Estimates from a network trained on simulations for real and hypothetical materials (not simulated directly)

CCuZn [Pnma], Cu–Zn antisite pair, charge: 0 / ML-r2SCAN / energy to exchange two nearby atoms 0.52 eV